| Formula | Space group | Theory | K [GPa] |
|---|---|---|---|
| MnSZn2 | No. 123 | ML-r2SCAN meta-GGA | 75 |